Nb₂Pd (P-3m1, #164) / ML-r2SCAN / average linear thermal expansion coefficient at 300 K 8.1 ×10⁻⁶ K⁻¹